Formula	Space group	Method	Remark	Estimated band gap [eV]
TiAg2O3	R-3c, rhombohedral	ML-HSE06	-	2.54
HfSc2RaSeS5	Cm, monoclinic	ML-DD-r²SCANH with spin-orbit coupling	-	2.39
PdTiSrO5	C2/c, monoclinic	ML-DD-r²SCANH	-	1.80
HgSnCd3Te8	P3m1, trigonal	ML-HSE06	-	0.11
Ti2LaKO6	R3m, rhombohedral	ML-DD-r²SCANH with spin-orbit coupling	-	4.27
Y6TlS4	Cmcm, orthorhombic	ML-HSE06	-	0.00
Hg5Tb18Se13	Cmcm, orthorhombic	ML-HSE06	4f levels left out	0.00
Be2Si2C3	I-4m2, tetragonal	ML-HSE06	-	1.56
CsAl4Si2SF19	P21	ML-DD-RSH-CAM with spin-orbit coupling	-	9.53
V2Ni2CaO8	R-3, rhombohedral	ML-HSE06	-	4.19
ZnTlBr3	P1, triclinic	ML-DD-r²SCANH	-	5.23
AlCu3As2	Pmm2, orthorhombic	ML-HSE06	-	0.00
Ta2FeRhBa4O12	P42/mmc, tetragonal	ML-HSE06	-	2.47
KFr4F5	I4/m, tetragonal	ML-HSE06	-	6.38
CuTlCs2O2	C2/c, monoclinic	ML-HSE06	-	2.09
Be3CdS4	I-42m, tetragonal	an ML model of an optimally tuned hybrid with spin-orbit coupling	-	4.65
PbCuS4	P2/m, monoclinic	ML-HSE06	-	0.00
TaScSrBaO6	Fm-3m, cubic	ML-HSE06	-	4.70
HfMgN2	I41/amd, tetragonal	ML-GW (G₀W₀@r²SCAN)	-	1.93
Pt3Zr3As4	P4332, cubic	ML-HSEsol	-	1.03
CdMg3Ho2O7	Pbcn, orthorhombic	ML-HSE06	4f levels left out	4.36
Be3SiS5	C2221, orthorhombic	ML-HSE06	-	3.75
Bi3Sc5As2P5O25	P21/c, monoclinic	ML-HSE06	-	0.74
ReMgPrN4	P4122, tetragonal	ML-HSEsol	4f levels left out	2.90